Estimated by a model fitted to DFT

formula; functional; remark; interface separation energy [J m⁻²]
MgO (100) on PrOI (001); ML-r2SCAN+rVV10; -; 0.24
Zr5Si3 (10-11) on KYS2 (10-14); ML-r2SCAN+rVV10; this method failed a lab check: work of separation; 1.33